Estimates for ideal, clean interfaces

## P63/mmc Hf(10-11) on Cmcm TaB(010)
ML-estimated r2SCAN+rVV10 results
work of separation: 5.1 J/m²

## P-4m2 InGaP2(100) [zincblende (110)] on Pnma BaCl2(100)
ML-estimated r2SCAN+rVV10 results
work of separation: 0.4 J/m²

## P3̄m1 TiSe₂ (0001) on top of Fd3̄m YPt₂ (111)
ML-estimated r2SCAN+rVV10 results
work of separation: 1.9 J/m²

## P-3m1 Zr5Te6(10-11) on I4/mcm TlInTe2(110)
ML-estimated r2SCAN+rVV10 results
remark: this method failed a lab check: work of separation
work of separation: 0.8 J/m²

## Pm3̄m LaCd (110) on top of P4/mbm Ta₃B₂ (110)
ML-estimated r2SCAN+rVV10 results
work of separation: 3 J/m²

## V(110) on YB6(111) (calcium hexaboride structure)
ML-estimated r2SCAN+rVV10 results
remark: this method has passed no lab check, and failed one on pairs that react
work of separation: 4 J/m²

## F4̄3m CdS (110) on top of P4/nmm LaOCl (001)
ML-estimated r2SCAN+rVV10 results
work of separation: 0.4 J/m²

## P6₃/mmc Ti₂GaN (0001) on top of Pnma Ni₂Ge (001)
ML-estimated r2SCAN+rVV10 results
work of separation: 5 J/m²

## Pm3̄m YbHg (110) on top of Fm3̄m Cs₂PtCl₆ (110)
ML-estimated r2SCAN+rVV10 results
remark: this method failed a lab check: work of separation
work of separation: 1.6 J/m²

## Ga₂O₃ (0001) (corundum structure)–CuAu (101) interface
ML-estimated r2SCAN+rVV10 results
remark: this method failed a lab check: a work of adhesion's change between two substrates
work of separation: 1.2 J/m²

## P42/mnm IrO2(100) on F-43m DyNiSb(110)
ML-estimated r2SCAN+rVV10 results
remark: this method failed a lab check: work of separation
work of separation: 3.4 J/m²

## R3̄m CaCN₂ (011̄2) on top of I4/mmm Ba₄As₂O (101)
ML-estimated r2SCAN+rVV10 results
work of separation: 0.5 J/m²